# Estimates from a network trained on simulations for materials that may not exist

non-crystalline Si₂₅.₃La₉Ta₃.₄O₄₁.₇N₂₀.₆
functional: ML-r2SCAN
remark: a learned potential made the glass
formation energy per atom (ΔE_f): -2.45 eV/atom

amorphous titanium magnesium oxynitride (Mg/(Ti+Mg) = 0.23, N/(N+O) = 0.28)
functional: ML-r2SCAN with HSE06's shift
remark: a learned potential made the glass; this method failed a lab check
predicted optical band gap E_g from the Tauc plot: 3.29 eV

ScMgClO₆ [P-31c, No. 163]
functional: ML-r2SCAN
effective hole mass: 4.2 m₀

Al₇K₈BF₃₂ [Pca2₁, No. 29]
functional: ML-r2SCAN
effective hole mass: 46 m₀

non-crystalline manganese-germanium-sulfur (10 at.% Mn, 26 at.% Ge and 64 at.% S)
functional: ML-r2SCAN+D3
remark: a learned potential made the glass
formation energy per atom (ΔE_f): -0.35 eV/atom

film of WIr on GaAs(001)
functional: ML-r2SCAN with HSE06 band edges
remark: this method failed a lab check
barrier height Φ_Bn: 0.67 eV

Ga₂AlLa₆Rb₃Ge₃ [Pmmn, No. 59], La–Ga exchange defect, charge: 0
functional: ML-r2SCAN
formation energy of a close antisite pair: 2.04 eV

cubic CoSi₂(111) on top of monoclinic LuTaO₄(010)
functional: ML-r2SCAN+rVV10 with HSE06 band edges
remark: this method failed a lab check
barrier height Φ_Bn: 0.78 eV

non-crystalline Si₂₆.₅Al₅.₇Zn₃.₂O₆₄.₇
functional: ML-r2SCAN+rVV10
remark: a learned potential made the glass
formation energy per atom (E_form): -2.90 eV/atom

hexagonal ScB₂(0001) on top of cubic InSb(110)
functional: ML-r2SCAN+rVV10 with HSE06 band edges
remark: this method failed a lab check
barrier height Φ_Bn: -0.25 eV

ML arsenene in contact with Hf(0001)
functional: ML-r2SCAN+rVV10 with HSE06 band edges
remark: this method failed a lab check
barrier height Φ_Bn: 1.07 eV

NaBaLaSiO5 [Ima2]
functional: ML-r2SCAN
predicted E_gap: 4.43 eV

CrO₃ [P2₁/c, No. 14], missing O atom (v_O)
functional: ML-r2SCAN with HSE06 band edges
remark: further charges may be stable
charge-state transition level (+/0) referenced to the VBM: 2.39 eV

non-crystalline Y₂₆Zr₁₀.₂Ge₁.₅O₆₂.₃
functional: ML-r2SCAN with HSE06's shift
remark: a learned potential made the glass; this method failed a lab check
predicted optical band gap E_g from the Tauc plot: 5.25 eV

Hf₂NSe(0001) surface [P6₃/mmc, No. 194]
functional: ML-r2SCAN
r2SCAN-calculated nitrogen adsorption energy ΔE_N: -2.05 eV

Nb₂BC [P6₃/mmc, No. 194], B–Nb exchange defect, charge: 0
functional: ML-r2SCAN
formation energy of a close antisite pair: 10.44 eV